These calculated values have been blurred a little, so none is exact

compound  symmetry  system  theory  remark  result
α-SnO  -  Na-for-Sn substitution neighboring a Sn vacancy  approximate DFT-HSE06  -  pairing energy for EF = Ev + Eg/2 (energy cost of separating the pair) 0.19 eV
ZnGaInO4  P2/m, monoclinic  F-for-O substitution neighboring a F interstitial defect, atomically ordered alloy  approximate DFT-HSE06  F_i can rearrange into a lower defect  pairing energy for (F_O-F_i)^{×} formed from F_O^{•} + F_i′ (energy cost of separating the pair) 0.6 eV